Machine-learning estimates, not calculations

The nearest-neighbour pair of Na occupying one Al site and the B-on-Al substitution in wurtzite AlN was studied in ML-HSE06, where its binding energy (Fermi level at mid-gap) equals 0.38 eV. One Al atom in place of a host Si atom and the Mg_C substitutional defect side by side in 4H-SiC was studied in surrogate HSE06, where its binding energy (positive if they attract) (Al_Si(-1) + Mg_C(-1) → Al_Si–Mg_C(-2)) equals -0.31 eV. Within estimated HSE06, Cd on In's site next to Hf on In's site in InGaZnO4 (P2/m) (an ordered alloy) is found to have a binding energy (attraction positive) for Cd_In(0) + Hf_In(+1) → Cd_In–Hf_In(+1) of 0.18 eV. The O_Ga-Ti_Ga complex in β-Ga2O3 was studied in ML-predicted HSE06, where its complex binding energy for total charge 0 equals 1.08 eV. Within estimated HSE06, a nearest-neighbor pair of a Si atom occupying an O site and Nb on the Hf site in HfO2 (Pca21) is found to have a fixed-charge binding energy (q = -3) of 0.55 eV. A Li interstitial beside substitutional O on the Cu sublattice in cuprite Cu2O was studied in ML-HSE06, where its equilibrium binding energy at the valence band's top equals 0.39 eV. Ni at a site normally held by In directly beside the O monovacancy in c-In2O3 was studied in ML-estimated HSE06, where its defect-pair binding energy for Ni_In(-1) + v_O(+2) → Ni_In–v_O(+1) equals 1.43 eV. Within ML-predicted HSE06, a complex of a Be atom occupying a Ga site and Lu in place of one Ga atom in zinc-blende GaAs is found to have a stabilization energy of the pair in Be_Ga(-1) + Lu_Ga(0) → Be_Ga–Lu_Ga(-1) of 0.1 eV.